CaFeTeO₆ (space group C2, #5), absolute temperature 300 K; ML-r2SCAN+U; lattice thermal conductivity 6.8 W/(m K)
Na₅H₂₉Cl₂O₂₄ (space group P1̄, #2); ML-r2SCAN+rVV10; gap slope with pressure 69 meV/GPa
Pb2NdB3O8 (space group P2/c); ML-DFT-r2SCAN (remark: 4f levels left out); predicted least direct gap with spin-orbit coupling 3.58 eV
cubic PbTiO₃ (100)/orthorhombic ZrO₂ (210) junction; ML-r2SCAN+rVV10 with HSE06 band edges; conduction offset (film less substrate) -1.91 eV
AlHTe (space group C2/m, #12); ML-r2SCAN+rVV10 and r2SCAN; hole polaron mass 0.87 m_e
MnNiGe (space group P3m1); ML-DFT-r2SCAN; Debye temperature of the mean phonon frequency 333 K
ZnRu₅P₆ (space group Cm, #8); ML-DFT-PBEsol; Young's modulus 244 GPa
CaTcO₃ (space group Pnma, #62); ML-DFT-r2SCAN; vibrational free energy (200 K) 55.6 meV/atom